a GaP/Si₀.₄₀₆₂₅Ge₀.₅₃₁₂₅Sn₀.₀₆₂₅ heterostructure, (110) orientation, at the in-plane lattice constant of GaAs was studied in ML-HSE06 + spin-orbit coupling (remark: this method failed a lab check), where its ΔEc (second layer relative to the first layer) equals -0.18 eV.
RbTl2ScF6 (P21/c) was studied in ML-r²SCAN and HSE06, where its electronic dielectric constant equals 2.63.